Task: estimate the ML-r2SCAN meta-GGA result for Ce$_6$Zr$_4$Ti$_3$Al$_9$Cu$_6$Pd$_3$ [No. 139].
Answer: T$_{Debye}$ 351 K

Q: What does ML-r2SCAN meta-GGA give for LaFeAuRh [No. 129]?
A: The T$_{Debye}$ is 207 K.

Task: estimate the ML-r²SCAN+U result for AgBiGeF6 [P-31c].
Answer: T$_{Debye}$ 156 K

Task: estimate the ML-r2SCAN meta-GGA result for Zr$_4$SnN$_2$ [No. 63].
Answer: T$_{Debye}$ 433 K

Task: estimate the ML-r2SCAN meta-GGA result for LiSr$_5$Sn$_3$ [No. 193].
Answer: T$_{Debye}$ 202 K

Task: estimate the ML-r2SCAN meta-GGA result for Ac$_2$Ni$_2$Ga [No. 71].
Answer: T$_{Debye}$ 181 K

Task: estimate the ML-r²SCAN+rVV10 result for Ba$_2$Sr$_4$P$_3$O$_2$ [No. 139].
Answer: T$_{Debye}$ 269 K

Q: What does ML-r2SCAN meta-GGA give for Co$_2$Ni$_9$Ge [No. 123]?
A: The T$_{Debye}$ is 486 K.